Surrogate-model predictions

crystal	space group	case	method	binding energy (positive if they attract) (Fermi level at mid-gap) [eV]
β-gallium(III) oxide	C2/m	defect pair of Ga-site Ge and vanadium at an interstitial site	ML-estimated HSE06	-0.79